1. Ti4C2O [Cmcm]: ML-r²SCAN daylight through a 10 nm film 30.0 %